Surrogate-model predictions

a film of Nb₃Au(110) on hexagonal CdSe(112̄0) was studied in estimated r2SCAN+rVV10 (remark: this method failed a lab check: work of separation), where its work of separation equals 2.29 J/m2.

Within estimated r2SCAN+rVV10, a film of Ga₂Te₅(101) on KO(010) is found to have a work of separation of 0.46 J/m2.